Estimated by a model fitted to DFT

We ran estimated r2SCAN+rVV10 on Cmcm ZrSi(010) on Fm-3m Pd(111) and found that its work of separation is 4.1 J/m². We ran estimated r2SCAN+rVV10 on Fm-3m Ca(111) on I4/mmm In(101) and found that its work of separation is 1.6 J/m². When monoclinic zirconia (11-1) with a niobium diarsenide (20-1) overlayer is calculated with estimated r2SCAN+rVV10 (remark: this method failed a lab check: work of separation), the work of separation is 0.9 J/m². We ran estimated r2SCAN+rVV10 on copper (100) with a titanium diantimonide (110) overlayer and found that its work of separation is 2.2 J/m². When yttrium disilicate (110) with a NbIr (110) overlayer is calculated with estimated r2SCAN+rVV10 (remark: this method failed a lab check: work of separation), the work of separation is 1.9 J/m². When lanthanum fluoride selenide (0001) with a dicobalt silicide (101) overlayer is calculated with estimated r2SCAN+rVV10 (remark: this method failed a lab check: work of separation), the work of separation is 1.1 J/m². When zirconium triselenide (001) with a barium fluoride (110) overlayer is calculated with estimated r2SCAN+rVV10, the work of separation is 0.2 J/m². We ran estimated r2SCAN+rVV10 on F-43m InSb(110) on P42/mnm SnO2(110) and found that its work of separation is 1.1 J/m². We ran estimated r2SCAN+rVV10 on cadmium metaarsenate (10-12) with a tungsten carbide (11-20) overlayer (remark: this method failed a lab check: work of separation) and found that its work of separation is 2.3 J/m². We ran estimated r2SCAN+rVV10 on dimolybdenum nitride (100) with a TbHg (100) overlayer and found that its work of separation is 3.1 J/m². When neodymium aluminate (10-14) with a Cu3Au (110) overlayer is calculated with estimated r2SCAN+rVV10 (remark: this method failed a lab check: work of separation), the work of separation is 1.3 J/m². When AgLaOS (102) with a NbIr (110) overlayer is calculated with estimated r2SCAN+rVV10 (remark: this method failed a lab check: work of separation), the work of separation is 2.4 J/m². We ran estimated r2SCAN+rVV10 on Ir4Si5 (10-1) with a samarium (0001) overlayer and found that its work of separation is 3.6 J/m². When nickel monosilicide (001) with a tantalum digermanide (10-10) overlayer is calculated with estimated r2SCAN+rVV10, the work of separation is 3.3 J/m². We ran estimated r2SCAN+rVV10 on Zr3GeO8 (101) with a MgPd (110) overlayer (remark: this method failed a lab check: work of separation) and found that its work of separation is 2.1 J/m². We ran estimated r2SCAN+rVV10 on P4/nmm BiOBr(001) on Pnma CaZrO3(001) and found that its work of separation is 0.4 J/m².